Calculated results with some random noise added

monoclinic HfO2, single Lu atom replacing Hf and one In atom in place of a host Hf atom on neighbouring sites | approximate HSE06 (remark: the host may rearrange around In_Hf–Lu_Hf(0)) | distance of the 0/-2 level below the conduction band 5.04 eV